Surrogate-model predictions

{"formula": "AlGaN₂(110) [wurtzite (10-10)]/MgSiN₂(100)", "xc": "ML-estimated r²SCAN+rVV10", "ideal work of separation [J/m2]": 4.3}
{"formula": "Fm-3m Th(111) on Ama2 Sr2GeSe4(010)", "xc": "ML-estimated r²SCAN+rVV10", "remark": "this method failed a lab check: work of separation", "ideal work of separation [J/m2]": 1.9}
{"formula": "PtTe(0001)/SrSn(010)", "xc": "ML-estimated r²SCAN+rVV10", "ideal work of separation [J/m2]": 1.03}
{"formula": "Nd(0001)/CrO₂(100)", "xc": "ML-estimated r²SCAN+rVV10", "ideal work of separation [J/m2]": 3.67}